Values estimated by a neural network for materials that may not exist

[ML-r2SCAN] Rh3Pt (Pm-3m), (111) surface: *H2O adsorption energy ΔE from r2SCAN = -0.54 eV
[ML-r2SCAN] BaIrN (P42/mmc): bulk elastic modulus = 107 GPa
[ML-r2SCAN with HSE06 band edges] monoclinic BiPO4 (bismuth orthophosphate) (No. 15), point defect Pb_Bi (remark: further charges may be stable): trap level Et − Ev (+1/0) = 0.98 eV
[ML-r2SCAN] Sc3Ca on amorphous ZrO2 (remark: a learned potential made the glass; this method failed a lab check): effective work function of the metal on the dielectric = 3.53 eV
[ML-r2SCAN] orthorhombic Fe10TiZr (No. 47): estimated band gap = 0.00 eV
[ML-r2SCAN+rVV10] Sc3BiTe8Se4 (Immm), (011) surface: WF = 5.15 eV
[ML-r2SCAN with HSE06 band edges] triclinic HgO5Ti2 (No. 2), point defect O_i (remark: further charges may be stable): trap level Et − Ev (+1/0) = 1.15 eV
[ML-r2SCAN] amorphous Al77Cu23 oxide (remark: a learned potential made the glass): static dielectric constant ε0 = 9.4
[ML-LDA] YThZr3Ti3B8 (P-6m2), (20-21) surface: surface energy = 2.25 J m⁻²
[ML-r2SCANh] tetragonal CaIn2Te4 (No. 82): estimated band gap = 2.51 eV
[ML-r2SCAN] tetragonal Bi2La2PSc2 (No. 139): bulk elastic modulus = 64 GPa
[ML-r2SCAN] amorphous magnesium lanthanum tantalum oxide (Mg0.42La0.41Ta0.17O1.46) (remark: a learned potential made the glass): formation energy per atom = -3.19 eV/atom